Estimates, from a fitted model

For the model, Cs5NCl2 (#225) gets an ML-estimated unit-cell parameter a of 7.87 Å.
For the model, Co2Ag3 (#225) gets an ML-estimated unit-cell parameter a of 3.220 Å.
For the model, Gd2Tm3Ga3O12 (#230) gets an ML-estimated unit-cell parameter a of 12.21 Å.